| Crystal | Method | Interfacial energy σ [J/m²] |
|---|---|---|
| MgGa2 on Ga2AsSb(001) | ML-DFT (r2SCAN) | 0.47 |